Estimated by a model fitted to DFT

ML-estimated hybrid DFT (HSE06) gives In on Ga's site next to P on Ga's site in zinc-blende GaAs [F-43m] an E_bind (neutral defects, energy released on pairing) of 0.15 eV.

ML-predicted hybrid DFT (HSE06) predicts that Be on Hf's site next to Mn on Hf's site in HfZrO4 [Pc] (an ordered alloy) has an E_bind ((Be_Hf-Mn_Hf) (q = +1) formed from Be_Hf (q = 0) + Mn_Hf (q = +1), energy released on pairing) of 0.9 eV.

surrogate hybrid DFT (HSE06) gives the Hf_Ga–Zn_Ga pair in α-gallium(III) nitride an E_bind (neutral defects, energy released on pairing) of 3.43 eV.

ML-predicted hybrid DFT (HSE06) gives the B_C–N_i pair in 4H-carborundum an E_bind (neutral defects, energy released on pairing) of 2.21 eV.

ML-hybrid DFT (HSE06) gives W migration by the interstitial mechanism in LiTaO3 [R3c] (rhombohedral, charge +2) a migration barrier of 2.1 eV.

ML-predicted hybrid DFT (HSE06) gives the Cd_Al–Li_Al pair in sapphire (aluminium oxide) an E_bind ((Cd_Al-Li_Al) (q = -1) formed from Cd_Al (q = -1) + Li_Al (q = 0), energy released on pairing) of 0.55 eV.

ML-estimated hybrid DFT (HSE06) predicts that La on In's site next to P on In's site in bixbyite In2O3 [Ia-3] (remark: shallow levels aren't counted) has a (2+/0) transition level above the valence band of 2.53 eV.

ML-hybrid DFT (HSE06) gives the Hf_Si–K_Si pair in β-trisilicon tetranitride [P63/m, No. 176] (remark: shallow levels aren't counted) a (2−/3−) triple acceptor level above the valence band of 2.79 eV.

ML-estimated hybrid DFT (HSE06) gives the Cu_Hf–Y_Hf pair in o-hafnium dioxide [Pca21, No. 29] (remark: shallow levels aren't counted) a (2+/+) double donor level above the valence band of 0.41 eV.

ML-predicted hybrid DFT (HSE06) predicts that the Si_In–Ta_Ga pair in CuAu-I ordered GaInAs2 [P-4m2, No. 115] (an ordered alloy) (remark: shallow levels aren't counted) has a (2+/+) double donor level below the conduction band of 0.3 eV.

surrogate hybrid DFT (HSE06) predicts that the B_Ge–Mg_Si pair in zinc-blende SiGe [F-43m, No. 216] (an ordered alloy) has an E_bind ((B_Ge-Mg_Si) (q = 0) formed from B_Ge (q = -1) + Mg_Si (q = 0) + h⁺, energy released on pairing) of 0.47 eV.

ML-predicted hybrid DFT (HSE06) gives the C_Ti–S_O pair in anatase titania [I41/amd, No. 141] an E_bind ((C_Ti-S_O) (q = +2) formed from C_Ti (q = 0) + S_O (q = +2), energy released on pairing) of 2.14 eV.

ML-DFT (r2SCAN) predicts that Br interstitial migration in garnet Y3Al5O12 [Ia-3d, No. 230] (q = +1) has a migration barrier of 1.09 eV.

ML-predicted hybrid DFT (HSE06) predicts that O-vacancy-assisted migration of O-site Se in bixbyite scandium(III) oxide [Ia-3, No. 206] (q = 0) has a migration barrier of 3.25 eV.

ML-estimated DFT (r2SCAN) predicts that Al-vacancy-assisted migration of Al-site Na in wurtzite aluminium nitride [P63mc, No. 186] (q = -5) has a migration barrier of 2.55 eV.

ML-hybrid DFT (HSE06) predicts that La on Ce's site next to Zn on Ce's site in ceria (CeO2) [Fm-3m] has an E_bind ((La_Ce-Zn_Ce) (q = 0) formed from La_Ce (q = -1) + Zn_Ce (q = +1), energy released on pairing) of 0.97 eV.

ML-hybrid DFT (HSE06) gives Lu on B's site next to a vacancy of B in BN [F-43m] (remark: shallow levels aren't counted) a (0/−) acceptor level above the valence band of 2.07 eV.

estimated hybrid DFT (HSE06) gives the S_Se–Te_Se pair in 2H-tungsten(IV) selenide [P63/mmc, No. 194] an E_bind (neutral defects, energy released on pairing) of 0 eV.

surrogate hybrid DFT (HSE06) predicts that the Co_i–Mn_i pair in diamond cubic elemental silicon [Fd-3m, No. 227] has an E_bind ((Co_i-Mn_i) (q = +2) formed from Co_i (q = +1) + Mn_i (q = +1), energy released on pairing) of 0.06 eV.

estimated hybrid DFT (HSE06) gives B on W's site next to Zn on W's site in 2H-WS2 [P63/mmc] an E_bind (neutral defects, energy released on pairing) of 0.8 eV.

estimated hybrid DFT (HSE06) predicts that the S_O–F_i pair in α-quartz silicon dioxide has an E_bind ((S_O-F_i) (q = 0) formed from S_O (q = 0) + F_i (q = 0), energy released on pairing) of 1.96 eV.

ML-estimated DFT (r2SCAN) predicts that Si-vacancy-assisted migration of Si-site Mg in fluorite-type cobalt disilicide [Fm-3m, No. 225] has a migration barrier of 1.87 eV.

ML-predicted hybrid DFT (HSE06) gives the Cu_La–H_i pair in A-type lanthanum(III) oxide an E_bind ((Cu_La-H_i) (q = -3) formed from Cu_La (q = -2) + H_i (q = -1), energy released on pairing) of 0.26 eV.

estimated hybrid DFT (HSE06) predicts that the B_C–Sb_C pair in carbon (C) [Fd-3m, No. 227] has an E_bind (n-type limit, E_F = E_c, energy released on pairing) of 0.92 eV.

surrogate hybrid DFT (HSE06) predicts that F on O's site next to interstitial Na in wurtzite BeO [P63mc] (remark: shallow levels aren't counted) has a (0/2−) transition level above the valence band of 8.01 eV.

ML-predicted hybrid DFT (HSE06) predicts that O on Ge's site next to interstitial Li in diamond-cubic Ge [Fd-3m] has an E_bind (n-type limit, E_F = E_c, energy released on pairing) of 1.34 eV.

surrogate hybrid DFT (HSE06) predicts that the Li_Zr–Ta_Zr pair in monoclinic zirconium oxide has an E_bind ((Li_Zr-Ta_Zr) (q = +1) formed from Li_Zr (q = 0) + Ta_Zr (q = +1), energy released on pairing) of 0.2 eV.

surrogate DFT (r2SCAN) gives Ga-vacancy-assisted migration of Ga-site Zr in zinc-blende gallium(III) antimonide [F-43m, No. 216] (q = +4) a migration barrier of 1.89 eV.

ML-predicted hybrid DFT (HSE06) predicts that Nb interstitial migration in zircon-type hafnium orthosilicate [I41/amd, No. 141] (q = +5) has a migration barrier of 1.46 eV.

estimated hybrid DFT (HSE06) gives B on Zn's site next to Zn on O's site in wurtzite ZnO an E_bind (neutral defects, energy released on pairing) of 1.59 eV.

surrogate hybrid DFT (HSE06) predicts that the Lu_Zn–Y_Zn pair in zinc telluride (ZnTe) [F-43m, No. 216] (remark: shallow levels aren't counted) has a (2+/0) transition level above the valence band of 1.82 eV.

surrogate DFT (r2SCAN) gives Ca interstitial migration in rhombohedral lanthanum aluminum oxide [R-3c, No. 167] (q = +2) a migration barrier of 1.38 eV.